Predictions of a model fitted to DFT (not calculations):

melt-quenched amorphous TeO2-Y2O3 (molar ratio 74.2:25.8) was studied in ML-r2SCAN meta-GGA (remark: a learned potential made the glass), where its estimated bandgap energy with band tails included equals 2.80 eV.
the F-terminated diamond (111)–hafnium monosilicide interface was studied in ML-r2SCAN with HSE06 band edges (remark: this method failed a lab check), where its electron Schottky barrier equals 0.59 eV.
The (100) surface plane of VFeSi2O6 (C2/c, #15) was studied in ML-r2SCAN+U, where its E_surf equals 1.12 J m-2.
ordered Cs0.5Rb0.5BeAs (Cm, #8) was studied in ML-r2SCAN+rVV10, where its hole mass equals 0.58 m₀.
Within ML-DFT-LDA, the (210) surface plane of ordered W0.25Mo0.75 (Fm-3m, #225) is found to have an E_surf of 3.66 J m-2.
Within ML-r2SCAN meta-GGA, Pt3Pd2Mo5Co5V5 (I4/m, #87) is found to have an intraband plasma frequency of 2.54 eV.
Within ML-r2SCAN with HSE06's shift, amorphous Hf34Zr28Al23Ta15 oxide (remark: a learned potential made the glass; this method failed a lab check) is found to have an estimated Tauc optical gap of 5.05 eV.
Ba4SeBi2SnO12 (P4/m, #83) was studied in ML-r2SCAN meta-GGA, where its estimated band-gap energy equals 0.94 eV.
InAs0.25P0.75/In0.3125Al0.6875As0.9375Sb0.0625 on InP(001) was studied in ML-HSE06 + SOC (remark: this method failed a lab check), where its conduction band step from InAs0.25P0.75 to In0.3125Al0.6875As0.9375Sb0.0625 equals 0.57 eV.
the boron arsenide (001)–dicopper antimonide interface was studied in ML-r2SCAN meta-GGA, where its specific interface energy γ_i equals 0.66 J m-2.
Within ML-HSE06 hybrid DFT, Zr16CoBr31 (R3m, #160) is found to have an estimated band-gap energy of 1.07 eV.
The (110) surface of SnSm2ZrO7 (Ama2) was studied in ML-r2SCAN meta-GGA, where its E_surf equals 1.26 J m-2.
Within ML-r2SCAN meta-GGA, the silicon (111)–PtSn2 interface, with segregated P is found to have a specific interface energy γ_i of 0.46 J m-2.
Within ML-r2SCAN meta-GGA, Al4ZnPtAs4 (I-4, #82) is found to have an average lattice thermal conductivity κ_L at room temperature without isotope scattering (Boltzmann transport equation, r2SCAN) of 6.7 W/(m K).
the a-SiO2/a-HfO2 heterostructure with a ternary oxide interlayer of 75 cation% Ge and 25 cation% Al was studied in ML-r2SCAN meta-GGA (remark: a learned potential made the glass; this method failed a lab check; the HfO2 is largely crystalline), where its change in threshold voltage equals 0.022 V.
The (130) surface plane of PdMgO3 (Cmcm, #63) was studied in ML-r2SCAN+rVV10, where its ionization energy equals 5.39 eV.
Within ML-HSE06 hybrid DFT, InSr2AsO6 (P21/c, #14) is found to have an estimated band-gap energy of 3.06 eV.
TaNb4ZnGaMo (P4mm) was studied in ML-r2SCAN meta-GGA, where its estimated band-gap energy equals 0.00 eV.
melt-quenched amorphous S52Te35Sb13 was studied in ML-r2SCAN+rVV10 (remark: a learned potential made the glass), where its Young's modulus equals 17.8 GPa.
B-terminated scandium diboride (11−21) covered by barium (110) was studied in ML-r2SCAN+rVV10 (remark: this method failed a lab check), where its interfacial cleavage energy equals 2.38 J m-2.
Within ML-r2SCAN meta-GGA, V2ZnBaO7 (P21/c, #14) (remark: without LO-TO splitting) is found to have a highest phonon wavenumber at q = 0 (without LO–TO splitting) of 977 cm-1.
The (10-10) surface plane of Mo6Sc2N9 (P63/mcm, #193) was studied in ML-r2SCAN meta-GGA, where its E_surf equals 2.34 J m-2.
Within ML-r2SCAN meta-GGA, EuZrTaN3 (P21/m) is found to have an E_f of -1.56 eV per atom.
Within ML-r2SCAN meta-GGA, melt-quenched amorphous Y2O3-doped HfO2 (9.9 mol% Y2O3) (remark: a learned potential made the glass) is found to have a static relative permittivity ε_r of 19.2.